# Values estimated by a neural network for known or invented materials (not simulated directly)

Formula  Symmetry  System  Functional  Remark  Result
RaSe  No. 221  (211) surface plane, from the bulk band edges  ML-HSE06  -  ionization energy 4.42 eV
Tb3P2As  No. 71  (103) surface plane  ML-r2SCAN  -  surface energy σ 0.82 J m⁻²
amorphous Sn11Se89  -  -  ML-r2SCAN+rVV10  a learned potential made the glass  tensile modulus 13.1 GPa
wolframite InNbO4(010) on top of orthorhombic BaTiO3(100)  -  -  ML-r2SCAN+rVV10 with HSE06 band edges  -  barrier height for holes going from the film to the substrate -0.80 eV